Compound & Space group & Method & Daylight through a 10 nm film [%] \\
\hline
V8Mg2PdIn4 & I-42m & ML-r2SCAN & 19 \\
Al$_3$Zn$_9$CuNi$_{24}$Ir$_3$ & Cmc2$_1$ & ML-r2SCAN & 23 \\
Ga$_2$MoCo & P4/mmm & ML-r2SCAN & 22 \\
VTa2Mo & Immm & ML-r2SCAN & 21 \\
Mg$_5$SiW$_4$ & P4/mmm & ML-r2SCAN & 20 \\
BaPd$_8$ & I4/mmm & ML-r2SCAN & 28 \\
TiMn$_4$Mo$_3$ & Pbcm & ML-r2SCAN & 16 \\
La2Ni3FeSb4 & P-4m2 & ML-r2SCAN & 29 \\
Sc$_3$Ni$_8$ & C2/m & ML-r2SCAN & 22 \\
Y3Rh4Si4 & Immm & ML-r2SCAN & 30 \\
Ba$_2$TaPt$_9$ & P4/mmm & ML-r2SCAN & 17 \\
SrIn$_3$GeC & P4/nmm & ML-r2SCAN & 20 \\
TiMn$_4$V$_2$Re & P$\bar{3}$m1 & ML-r2SCAN & 18 \\
Sr$_2$TaTiAgAu & P3m1 & ML-r²SCAN+rVV10 & 34 \\
Cu$_5$InSi & P4/mmm & ML-r2SCAN & 44 \\
Zr$_4$NiSi & I422 & ML-r2SCAN & 26 \\